Estimates for ideal, clean interfaces

Formula  Theory  Remark  Work of separation [J/m²]
fcc Ag (100)/tetragonal Ba3In2O6 (001)  estimated r2SCAN+rVV10  this method failed a lab check: work of separation  0.8
orthorhombic Sr2Sn (001)/cubic CaS (100)  estimated r2SCAN+rVV10  -  0.59
rhombohedral KLuS2 (0001)/cubic ZnS (111)A  estimated r2SCAN+rVV10  -  0.4
tetragonal Mo5Si3 (101)/trigonal CaO2H2 (0001)  estimated r2SCAN+rVV10  this method failed a lab check: work of separation  0.79
tetragonal Nb5Si3 (100)/CsCl-type TmTl (100)  estimated r2SCAN+rVV10  -  3.12
ε-Cu15Si4 (100)/marcasite-type OsSb2 (101)  estimated r2SCAN+rVV10  this method failed a lab check: work of separation  2.3
orthorhombic V3B4 (001)/tetragonal PdHg (101)  estimated r2SCAN+rVV10  -  3.14
Fm-3m ScS(100) on 4H SiC(11-20)  estimated r2SCAN+rVV10  this method failed a lab check: work of separation  2.03
hexagonal Ta2GaC (0001)/hexagonal Nb2GaC (0001)  estimated r2SCAN+rVV10  -  6.18
tetragonal Ni2B (211)/tetragonal Nb21S8 (110)  estimated r2SCAN+rVV10  -  4.43
P63/mmc PtSb(10-10) on Cmcm YGe3(010)  estimated r2SCAN+rVV10  -  1.9
R-3m Bi2Te3(0001) on Cc Cu2SiS3(010)  estimated r2SCAN+rVV10  -  0.26